Properties predicted by machine learning for known or invented materials (not calculations).

formula	method	minimum interfacial distance [Å]
Fm-3m PrN(100) on P-3m1 CaI2(0001)	ML-r2SCAN+rVV10	3.59
CsCl-type NdZn (110)/rhombohedral CdCN2 (01-12) interface	ML-r2SCAN+rVV10	2.29
cubic ScAl3 (100)/hexagonal AlN (10-10) interface, lattice match 2	ML-r2SCAN+rVV10	2.03
kagome CoSn (10-10)/orthorhombic Ca2Ge (100) interface	ML-r2SCAN+rVV10	2.38
cubic GaP (110)/hexagonal Na3P (0001) interface, lattice match 2	ML-r2SCAN+rVV10	2.38
trigonal BiPO4 (0001)/Ge4Sb2Se7 (0001) (R-3m) interface	ML-r2SCAN+rVV10	2.95
cubic BaZrO3 (110)/X1-La2SiO5 (010) interface	ML-r2SCAN+rVV10	2.18
rhombohedral Sb (0001)/orthorhombic Bi2TeO6 (110) interface	ML-r2SCAN+rVV10	2.02
cubic SrMg (110)/cubic BAs (110) interface	ML-r2SCAN+rVV10	2.48
cubic NaBr (110)/trigonal Ta2C (0001) interface	ML-r2SCAN+rVV10	2.75
I-42d SiO2(110) on Pnma CsPbBr3(010)	ML-r2SCAN+rVV10	2.18
rhombohedral BiAlO3 (11-20)/hexagonal MgB2 (0001) interface	ML-r2SCAN+rVV10	1.61